Estimates for ideal, clean interfaces

TiAl3(112) [I4/mmm] on an YScO3(100) [Pnma] substrate | surrogate r2SCAN+rVV10 (remark: this method failed a lab check: work of separation) | work of separation 1.5 J/m²
Zr2Ni(110) [I4/mcm] on a BaI2(001) [Pnma] substrate | surrogate r2SCAN+rVV10 (remark: this method failed a lab check: work of separation) | work of separation 1 J/m²